{"compound": "BiTaS2(0001)", "space_group": "P-3, trigonal", "method": "ML-DFT (r2SCAN)", "work function Φ [eV]": 4.18}
{"compound": "Rh3WRe5(11-22)", "space_group": "P63/mcm, hexagonal", "method": "ML-DFT (r2SCAN)", "work function Φ [eV]": 4.81}
{"compound": "Zn7S", "space_group": "Fm-3m", "system": "(100) surface", "method": "ML-r²SCAN+rVV10", "work function Φ [eV]": 4.28}
{"compound": "CaAg3Au2(01-12)", "space_group": "P3, trigonal", "method": "ML-DFT (r2SCAN)", "work function Φ [eV]": 3.83}
{"compound": "Y6S5", "space_group": "C2/m", "system": "(11-2) surface", "method": "ML-r²SCAN+rVV10", "work function Φ [eV]": 2.58}
{"compound": "Hf2Fe3Zn", "space_group": "P-3m1", "system": "(10-14) surface", "method": "ML-DFT (r2SCAN)", "work function Φ [eV]": 3.82}
{"compound": "SrPdAg4(10-10)", "space_group": "P-6m2, hexagonal", "method": "ML-DFT-PBEsol", "work function Φ [eV]": 3.17}
{"compound": "Ta6AgRu2W4Au2(100)", "space_group": "P4/mmm, tetragonal", "method": "ML-DFT (r2SCAN)", "work function Φ [eV]": 4.24}
{"compound": "MgPd4Ga4", "space_group": "I4/mmm", "system": "(100) surface", "method": "ML-DFT (r2SCAN)", "work function Φ [eV]": 4.31}
{"compound": "Ca2Ta5O9", "space_group": "P4/mmm", "system": "(112) surface", "method": "ML-DFT (r2SCAN)", "work function Φ [eV]": 3.17}
{"compound": "LaScSn", "space_group": "P-62m", "system": "(10-10) surface", "method": "ML-DFT (r2SCAN)", "work function Φ [eV]": 2.83}
{"compound": "Cr3NiSi4(3-2-12)", "space_group": "R3, rhombohedral", "method": "ML-DFT (r2SCAN)", "work function Φ [eV]": 4.57}